formula	symmetry	system	functional	remark	result
CsSb3O8	Cmcm	-	ML-DFT (r2SCAN)	-	bulk elastic modulus 95 GPa
monoclinic Rb3Ac2AuS4	P2/m	-	ML-DD-r2SCANH	-	predicted band gap 2.45 eV
orthorhombic Ca(SH)2	Pnnm	-	ML-DFT (r2SCAN)	without LO-TO splitting	maximum zone-center phonon frequency (no LO-TO splitting) 2798 1/cm
tetragonal Li3BiSe4 (1 0 2)	I-42m	-	an ML model of the study of adsorption in HSE06+D4 (starting from r2SCAN+rVV10's structures)	-	HSE06-D4 E_ad of O 1.77 eV
tetragonal Mg3Bi2	I-42d	Al substitutional on Mg	ML-r2SCAN+rVV10 with HSE06 band edges	further charges may be stable	donor level (+/0) above E_v 0.64 eV
orthorhombic Hf4Mg6Zn4Sn3Os3	Amm2	neutral missing Os atom, Os-rich	ML-DFT (r2SCAN)	-	defect formation energy 1.45 eV
ReGe2O6	P42/mnm	(100) surface, from the bulk band edges	ML-DFT (r2SCAN)	-	E_vac − E_VBM 6.90 eV
F-43m SiC(110) on Pnma LaFeO3(100)	-	-	ML-r2SCAN+rVV10 with HSE06 band edges	-	valence band step from LaFeO3 to SiC 1.58 eV
monoclinic Ba2UIn2P2I8	C2/m	-	ML-r2SCAN+D4	-	ΔH_f -1.19 eV atom⁻¹
Ce(001)–TiO2(101) (rutile structure) interface	-	-	ML-r2SCAN+rVV10	this method failed a lab check	reversible work per unit area to separate the interface into two free surfaces 2.50 J/m²
Ga2(CN2)3	R-3c	Ga migration by the vacancy mechanism, charge: 3, path: the easiest	ML-r2SCAN on a learned potential's paths	-	diffusion barrier 1.51 eV
monolayer h-BN on ZrTe2	-	-	ML-r2SCAN+rVV10 with HSE06 band edges	this method failed a lab check	electron injection barrier 3.85 eV